Surrogate-model predictions

| formula | space group | case | functional | remark | result |
|---|---|---|---|---|---|
| 4H-SiC | - | F interstitial next to Ti substituting for C | ML-HSE06 | - | association energy (Fermi level at the valence band maximum, positive if bound) 1.45 eV |
| low quartz (SiO₂) | - | Si-site vacancy next to Be substituting for Si | ML-estimated HSE06 | shallow levels aren't counted | trap level Et − Ev (0/1−) 2.58 eV |
| cubic Sc₂O₃ | - | Mo substituting for Sc next to C substituting for O | surrogate HSE06 | - | association energy (neutral pair from neutral constituents, positive if bound) 3.04 eV |
| zinc telluride (ZnTe) | - | Fe substituting for Zn next to Be substituting for Zn | ML-predicted HSE06 | - | association energy (Be_Zn⁰ + Fe_Zn¹⁺ → (Be_Zn-Fe_Zn)¹⁺, positive if bound) 0.07 eV |
| hafnon (HfSiO₄) | - | Cu interstitial next to P substituting for O | ML-estimated HSE06 | - | association energy (P_O⁵⁺ + Cuᵢ²⁺ → (P_O-Cuᵢ)⁷⁺, positive if bound) -2.23 eV |
| cuprite (Cu₂O) | - | N interstitial next to Be substituting for Cu | ML-HSE06 | - | association energy (neutral pair from neutral constituents, positive if bound) 2.16 eV |
| baddeleyite-type HfO₂ | - | K interstitial next to the H interstitial | surrogate HSE06 | shallow levels aren't counted | trap level Et − Ev (2+/0) 3.74 eV |
| HfZrO4 | Pc | In on Hf's site next to W on Zr's site, an ordered alloy | ML-HSE06 | - | association energy (neutral pair from neutral constituents, positive if bound) 3.16 eV |
| Si | - | Cr interstitial next to As at a substitutional site | ML-estimated HSE06 | shallow levels aren't counted | trap level Et − Ev (2+/1+) 0.61 eV |
| TiO2 | P42/mnm | P migration by the interstitial mechanism, rutile, charge +3 | surrogate r2SCAN | - | migration barrier 1.34 eV |
| gallium phosphide (GaP) | - | In substituting for Ga next to F substituting for P | surrogate HSE06 | - | association energy (Fermi level in the middle of the gap, positive if bound) 0.65 eV |
| m-ZrO₂ | - | Li interstitial next to La substituting for Zr | ML-HSE06 | shallow levels aren't counted | trap level Et − Ev (2+/1+) 0.27 eV |